Machine-learning estimates, not calculations

hexagonal MoC (11-20)/orthorhombic Ru4Si3 (010) was studied in ML-estimated r2SCAN+rVV10, where its work of separation (WoS) equals 3.92 J m-2.
rhombohedral Ni3S2 (01-12)/cubic LaSn3 (110) was studied in ML-estimated r2SCAN+rVV10, where its work of separation (WoS) equals 2.53 J m-2.
tetragonal TiAl3 (001)/cubic LaSb (100) was studied in ML-estimated r2SCAN+rVV10, where its work of separation (WoS) equals 1.65 J m-2.
Within ML-estimated r2SCAN+rVV10, orthorhombic CrB (111)/CaF2-type NiSi2 (111) is found to have a work of separation (WoS) of 2.95 J m-2.